Q: What does ML-r2SCAN+rVV10, without spin-orbit coupling, averaged at 300 K, over all directions give for rhombohedral BeZnS2 in No. 166?
A: The average effective mass of holes is 0.76 mₑ.

Q: What does ML-DFT (r2SCAN) give for Sc4Mg3Cu in Im-3m?
A: The compression modulus is 57 GPa.

Task: estimate the ML-r2SCAN+rVV10 result for trigonal Ra3P2S8 in No. 164.
Answer: me* 0.51 mₑ

Task: estimate the ML-r2SCAN+rVV10 result for a-Ta0.65Ga0.28Si0.07O2.19 (remark: a learned potential made the glass).
Answer: mass per unit volume 6.56 g/cc

Q: What does ML-DFT (r2SCAN) give for In3Ni3W2Au4 in P-42m?
A: The compression modulus is 148 GPa.

Task: estimate the ML-DFT (r2SCAN) result for monoclinic Ca3Cu4Sn7 in No. 12.
Answer: ħω_p 4.03 eV

Q: What does ML-DFT (r2SCAN) give for cubic TlRh2O4 in No. 227?
A: The compression modulus is 148 GPa.

Task: estimate the ML-r2SCAN+rVV10 result for a-Al0.7Si0.17Nb0.13O1.71 (remark: a learned potential made the glass).
Answer: mass per unit volume 3.32 g/cc

Task: estimate the ML-DFT (r2SCAN) result for amorphous SiO2/HfO2 with an oxide layer of 50% Rb and 50% Sn (remark: a learned potential made the glass; this method failed a lab check; the HfO2 is largely crystalline).
Answer: shift in threshold voltage -1.112 V

Task: estimate the ML-r2SCAN+rVV10 with HSE06 band edges result for Fm-3m Ca(100) on P42/mnm SnO2(100), fit 2 (remark: this method failed a lab check).
Answer: n-type Schottky barrier -0.78 eV

Q: What does ML-r2SCAN+rVV10 give for the Zn (10-10)/1L PtTe2 junction?
A: The work per unit area to rigidly separate the interface is 0.53 J m⁻².

Task: estimate the ML-DFT (r2SCAN) result for amorphous SiO2/HfO2 with an oxide layer of 75% Sr and 25% Zr (remark: a learned potential made the glass; this method failed a lab check; the HfO2 is largely crystalline).
Answer: shift in threshold voltage -0.946 V

Task: estimate the ML-DFT (r2SCAN) result for a dilute solid solution of tin in Ag.
Answer: dissolution energy from the elemental solute 0.04 eV

Q: What does ML-HSE06 on a learned potential's paths give for Cd migration by the interstitial mechanism in BeCdTe2 in P-4m2 (charge: 2, path: the easiest)?
A: The migration energy barrier is 0.28 eV.

Q: What does ML-HSE06 on a learned potential's paths give for migration of the O vacancy in tetragonal BaSr3Zr4O12 in No. 123 (ion charge: -2, path: the easiest)?
A: The migration energy barrier is 0.62 eV.

Task: estimate the ML-DFT (r2SCAN) result for rhombohedral BeGaAsO in No. 160.
Answer: compression modulus 104 GPa

Q: What does ML-DFT (r2SCAN) give for LaNbO4 in I41/a (at 300 K)?
A: The isotopically pure lattice thermal conductivity is 3.23 W/m·K.

Q: What does ML-DFT (r2SCAN) give for a dilute solid solution of iridium in Pt?
A: The dissolution energy from the elemental solute is 0.07 eV.

Task: estimate the ML-DFT (r2SCAN) result for monoclinic La4Zr2Cu4Pd5 in No. 10.
Answer: bulk resistivity at room temperature 60 μΩ cm

Task: estimate the ML-DFT (r2SCAN) result for Zr3Mn3P in Fd-3m.
Answer: shear modulus 77 GPa

Task: estimate the ML-r2SCAN with hybrid band edges result for an InGaAs2 channel with an amorphous Ta0.7La0.3O1.89N0.21 dielectric (remark: a learned potential made the glass; this method failed a lab check).
Answer: conduction-edge offset (Ta0.7La0.3O1.89N0.21 relative to InGaAs2) 2.17 eV

Q: What does ML-r2SCAN+rVV10 give for Ni2Ge (001) covered by SrMg (110) (remark: this method failed a lab check)?
A: The work of interfacial separation is 2.55 J m⁻².

Q: What does ML-DFT (r2SCAN) give for trigonal Zr3Sc11Nb2C8N8 in No. 156?
A: The ħω_p is 2.71 eV.

Task: estimate the ML-hybrid DFT (HSE06) result for Ca3CdSi2 in P21/c.
Answer: formation energy per atom -0.42 eV atom⁻¹